Estimates, from a fitted model

fwiw the ML-estimated energy gap of NbPrO₄ is 4.8 eV
Cu₀.₉₈Cd₀.₀₂AlBr₄ (P4̄2c, #112) (RT): ML-estimated band-gap energy = 4.29 eV
GaP0.62Sb0.38 shows an ML-estimated fundamental gap of around 1.6 eV.
Working with K₂Te₂Se₂O₁₁? Remember its ML-estimated band gap is 3.03 eV.
For comparison, Be₃PBS₇ has an ML-estimated band gap of 3.12 eV.
The material of interest, FeLi₅O₅Cl, has an ML-estimated band gap of 2.42 electron-volts.
RT ML-estimated E_g of CsPbI₂.₆Br₀.₄ (Pnma, #62): 1.8 eV
Bear in mind that Tm0.025Yb0.075Sc0.242Y1.658O3 (Ia-3) has an ML-estimated forbidden gap of 5.72 electron-volts.
The room-temperature ML-estimated band gap for RuNiMnO₆ is approximately 0.20 eV.
The room-temperature ML-estimated band gap energy in HoCrF6 is 2.38 eV.
Importantly, the ML-estimated band gap of CdPSe₂.₉₁O₀.₀₉ (R3̄, #148) is 2.2 eV.